Estimates for ideal, clean interfaces

{"formula": "Co2AlSi2(01-11) grown on LaRu2(110)", "xc": "estimated r2SCAN+rVV10", "ideal work of separation [J/m²]": 3.67}
{"formula": "Cr3C2(101) grown on BaNbO3(100)", "xc": "estimated r2SCAN+rVV10", "ideal work of separation [J/m²]": 2.73}
{"formula": "HfSi(210)–CuZn(110) interface", "xc": "estimated r2SCAN+rVV10", "remark": "this method has passed no lab check, and failed one on pairs that react", "ideal work of separation [J/m²]": 2.65}
{"formula": "WC(10-10) grown on Mo2GaC(10-12)", "xc": "estimated r2SCAN+rVV10", "ideal work of separation [J/m²]": 3.95}
{"formula": "La10Si8O3(10-10) grown on SrAl4O7(100)", "xc": "estimated r2SCAN+rVV10", "remark": "this method failed a lab check: work of separation", "ideal work of separation [J/m²]": 1.06}
{"formula": "Fm-3m Ac(110) on Pnma YScO3(100)", "xc": "estimated r2SCAN+rVV10", "remark": "this method failed a lab check: work of separation", "ideal work of separation [J/m²]": 1.32}
{"formula": "Fm-3m Cu(110) on Pm-3m K3AuO(100)", "xc": "estimated r2SCAN+rVV10", "remark": "this method failed a lab check: work of separation", "ideal work of separation [J/m²]": 1.02}
{"formula": "VN(110)–Be(0001) interface", "xc": "estimated r2SCAN+rVV10", "remark": "this method has passed no lab check, and failed one on pairs that react", "ideal work of separation [J/m²]": 3.07}
{"formula": "Cmcm SrSn(010) on P4/nmm TaMoN(001)", "xc": "estimated r2SCAN+rVV10", "ideal work of separation [J/m²]": 0.96}
{"formula": "Pnma PdGe(011) on P42/mnm NiF2(101)", "xc": "estimated r2SCAN+rVV10", "remark": "this method failed a lab check: work of separation", "ideal work of separation [J/m²]": 0.62}
{"formula": "TbAs(100) grown on PdAs2(100)", "xc": "estimated r2SCAN+rVV10", "ideal work of separation [J/m²]": 1.34}
{"formula": "P4/mbm Mo3B2(201) on Pm-3m MgPd(110)", "xc": "estimated r2SCAN+rVV10", "ideal work of separation [J/m²]": 3.39}